Machine-learning estimates for materials that may not exist (not simulated directly):

crystal  space group  method  remark  result
junction between In₀.₃₁₂₅Ga₀.₆₈₇₅N and AlN, (0001) orientation, at the in-plane lattice constant of ZnO  -  ML-HSE06 + spin-orbit coupling  this method failed a lab check  electron barrier from the first layer into the second layer 1.72 eV
amorphous Ta73Ba15Sr12 oxide  -  ML-r2SCAN+rVV10  a learned potential made the glass  Young modulus 74 GPa
F-43m InSb(110) on Fd-3m Si(110), fit 2  -  ML-r2SCAN+rVV10 with HSE06 band edges  -  hole barrier from the film into the substrate 0.14 eV
(001) BaSrCa₂Ni surface  P4/mmm  ML-DFT (r2SCAN)  -  WF 2.42 eV
CoPdP  P6̄2m  ML-DFT (r2SCAN)  -  electrical resistivity at 300 K 39.9 μΩ-cm
BaCaZnTe₃  Cmcm  ML-r2SCAN+rVV10  -  average electron effective mass 0.40 m_0
(0001) MnTc₆Ag₃Sn₂I₂₄ surface  P3  ML-DFT (r2SCAN)  -  surface formation energy 0.03 J/m²
C2/c Lu₂SiO₅(201̄)/Cmcm BaPdS₂(110)  -  ML-r2SCAN+rVV10  this method failed a lab check  work of separation W_sep 0.81 J/m²